crystal & symmetry & method & average linear thermal expansion coefficient at 300 K [ppm/K] \\
\hline
Be2SiSe4 & I-4 & ML-r²SCAN+rVV10 & 8 \\